These calculated values have been blurred a little, so none is exact.

Approximate HSE06 + spin-orbit coupling puts the valence band offset (In0.625Ga0.375Sb relative to In0.875Al0.125Sb) for the Ga0.375In0.625Sb–Al0.125In0.875Sb heterointerface on InAs0.25Sb0.75(001) (remark: a layer has next to no gap) at about -0.05 eV.
The approximate DFT (r2SCAN) Ea for diffusion for migration of the Mo_Ir–v_Ir pair in fcc iridium is 4.4 eV.
For C on O's site next to Cl on O's site in alpha-Al2O3 (R-3c) (remark: the host may rearrange around C_O–Cl_O(+3)), the pairing energy ((C_O–Cl_O)••• from C_O•• + Cl_O•, positive if bound) at the approximate hybrid DFT (HSE06) level of theory is about -0.05 eV.
For reference, the approximate hybrid DFT (HSE06) pairing energy ((P_Si–v_Zr)• from P_Si• + v_Zr×, positive if bound) for the complex formed by a P-for-Si substitution and a Zr vacancy defect in zircon-type ZrSiO4 (remark: the host may rearrange around P_Si–v_Zr(+1); P_Si–v_Zr can rearrange into a lower defect; the host may rearrange around v_Zr(0)) is about 0.23 eV.
In approximate hybrid DFT (HSE06), the (+/0) CTL below the CBM associated with the complex formed by a Mg-for-Sc substitution and a N-for-O substitution in bixbyite scandium sesquioxide is 3.49 eV.
The pairing energy (Fermi energy at the valence band edge, positive if bound) for the complex formed by a C-for-N substitution and the H interstitial in beta-trisilicon tetranitride (P63/m), according to approximate hybrid DFT (HSE06), is about -0.71 eV.
The approximate r2SCAN+rVV10 with HSE06 band edges value of the EF − Ev at the interface for a Fm-3m Pd(100)/Fd-3m ZnAl2O4(110) stack (remark: this method failed a lab check: a barrier's change between two metals on one substrate) is 3.1 eV.
Result for the InAs/GaSb(001) heterostructure with an interfacial Ga atom replaced by Sc (2D concentration of 1.33×10¹⁴ atoms per cm²), approximate hybrid DFT (HSE06) level, segregation energy from bulk GaSb: -0.10 eV.
Checked the approximate r2SCAN (VASP, unrelaxed, k points: 2) segregation energy ΔE_seg vs. bulk for the B-on-Si substitution with 7 Ti and 1 Si neighbours in the film of the a-Ti0.50Si0.50-on-Si contact (site 8, sample 1) and got -1.1 eV.
Approximate DFT (r2SCAN) predicts the E(d = 4.6 Å) − E(nearest pair) for q = -3 (lowest found) for the complex formed by a Ba-for-Hf substitution and a N-for-O substitution in baddeleyite-type hafnium(IV) oxide to be -0.40 eV.
Entry for W on Hf's site in monoclinic HfO2 (P21/c) (remark: some electrons of W_Hf(-3) may be the host's own): approximate DFT (r2SCAN) metastable (2-/3-) CTL above the VBM = about 4.7 eV.
We report the approximate r2SCAN+rVV10 work of separation for Pnnm FeSe2(101) with a Pbam PbZrO3(001) overlayer as about 0.60 J m⁻².
The approximate HSE06 + spin-orbit coupling functional places the valence band offset (Si relative to Ge) for the Si–Ge heterointerface on Si0.75Ge0.25(001) at -0.83 eV.
If approximate DFT (r2SCAN) is used for the complex formed by a Ge-for-Al substitution and the H interstitial in wurtzite aluminium nitride (P63mc), the resulting metastable (0/-) CTL above the VBM is 5.18 eV.
Note that the approximate DFT (r2SCAN) segregation energy from bulk GaAs for the Al0.5Ga0.5As/GaAs(001) heterostructure with an interfacial As atom replaced by Te (2D concentration of 1.56×10¹⁴ atoms per cm²) is 0.0 eV.
As for the complex formed by a Mg-for-Al substitution and an O vacancy defect in theta-aluminum(III) oxide, the pairing energy (neutral pair from neutral constituents, positive if bound) with approximate hybrid DFT (HSE06) comes out at about 3.71 eV.
With exchange and correlation described by approximate DFT (r2SCAN), the (0/-) CTL above the VBM for the complex formed by an As-for-N substitution and a Ga vacancy defect in wurtzite gallium mononitride (remark: As_N–v_Ga(0) can rearrange into a lower defect; As_N–v_Ga can rearrange into a lower defect) is 1.30 eV.
